Estimates, from a fitted model

# ML-estimated band gap energy [eV]; ML-estimated thermal conductivity [W/(m K)]
Ca3SnSe4 is 1.79, 1.56
SrBe3TiN4 is 2.62, 4.77
Lu₀.₅₄Nd₀.₄₆VO₄ (I4₁/amd, no. 141) is 3.60, 6.7
CaSeF is 1.98, 2.23
Ga2Ag2SeS3 is 2.44, 0.77
CsSmSiSe4 is 2.66, 0.74
CdGa₁.₉₅Al₀.₀₅O₄ is 3.57, 6.5
Ge₀.₅Pb₀.₅Se is 0.79, 0.69
Li₂Nb₄Te₂O₁₅ is 3.51, 1.39
CoC₃N₂ is 3.22, 8.7
Sr₂ZnNi₂Mo₂S₄ is 0.67, 1.89
Ba₂AlBiSe₅ is 1.87, 0.478
Pt₀.₂Pd₀.₈S is 0.91, 7.8
NiBiIO2 is 1.92, 1.71
K₄B₉Se₈.₂O₀.₈ is 2.62, 2.16
ZrRu₃Se₈ is 0.70, 3.54
Mg(YH3)2Br2 is 3.29, 2.50
KHoSe0.06O1.94 is 5.42, 3.87
CuS₀.₄N₁.₆O₆ is 3.13, 1.96
Rb₀.₈Na₁.₂H₄Pd is 3.12, 2.00
BaIn₂Co₄Ge₄ (I-42m, no. 121) is 0.35, 6.4
K₂Bi₂As₂S₉ is 1.66, 0.75
Na₂Ru₂Pb₂O₉ is 0.77, 2.18
Cr2Se3O12 is 2.85, 5.1
Fe₂Ti₂O₇ is 1.97, 5.8
Sr₂In₂Se₅ is 2.17, 0.81
Ag₀.₈Na₀.₂I (Fm-3m, no. 225) is 2.59, 0.228
K₀.₆Li₁.₄CdSe₂O₆ is 4.81, 1.29
Al3O4 is 8.57, 30.0
Cu₄KPS₄ is 2.40, 0.84
H₃KN₂Na₄O₄ is 3.84, 1.86
Sn₂SiSe₄ is 1.57, 0.73